Estimated by a model fitted to DFT

MoSi2(001) (I4/mmm)/CdS(100) (F-43m)
functional: surrogate r2SCAN+rVV10
remark: this method failed a lab check: work of separation
work of separation: 1 J/m²

LaTaO4(100) (P21/c)/ZnAl2O4(110) (Fd-3m)
functional: surrogate r2SCAN+rVV10
work of separation: 1.6 J/m²

Ge(110) (Fd-3m)/AgGaS2(103) (I-42d)
functional: surrogate r2SCAN+rVV10
work of separation: 1.4 J/m²

WSi2(101) (I4/mmm)/TaB2(10-11) (P6/mmm)
functional: surrogate r2SCAN+rVV10
work of separation: 3.7 J/m²

GaSb(110) (F-43m)/AgAlO2(10-10) (P63/mmc)
functional: surrogate r2SCAN+rVV10
work of separation: 0.8 J/m²

NiGe(101) (Pnma)/AsS2(100) (P21)
functional: surrogate r2SCAN+rVV10
remark: this method failed a lab check: work of separation
work of separation: 1.5 J/m²

VNi3(112) (I4/mmm)/PtSi(101) (Pnma)
functional: surrogate r2SCAN+rVV10
work of separation: 3.9 J/m²

Be(0001)/TiO2(001) (anatase structure)
functional: surrogate r2SCAN+rVV10
remark: this method failed a lab check: a work of adhesion's change between two substrates
work of separation: 1.3 J/m²

Sn(100) (I41/amd)/Zr3AlN(021) (Cmcm)
functional: surrogate r2SCAN+rVV10
work of separation: 2.6 J/m²

Nb(110) (Im-3m)/CsS(011) (Immm)
functional: surrogate r2SCAN+rVV10
remark: this method failed a lab check: work of separation
work of separation: 1.8 J/m²

Hf(10-11) (P63/mmc)/SiC(100) (F-43m)
functional: surrogate r2SCAN+rVV10
remark: this method failed a lab check: work of separation
work of separation: 5.8 J/m²

LaNi2(111) (Fd-3m)/Sr4As2O(110) (I4/mmm)
functional: surrogate r2SCAN+rVV10
remark: this method failed a lab check: work of separation
work of separation: 1.1 J/m²